Estimates for ideal, clean interfaces

hafnium (0001) deposited on lead sulfide (111) by ML-r²SCAN+rVV10 (remark: this method failed a lab check: work of separation) -> ideal work of separation 2.75 J/m^2
Cmce Ba2PdF6(100) on I-42m Cu2CdSnTe4(001) by ML-r²SCAN+rVV10 -> ideal work of separation 0.51 J/m^2